Al6AuSc5 (Immm) by ML-r2SCAN meta-GGA => C33 156 GPa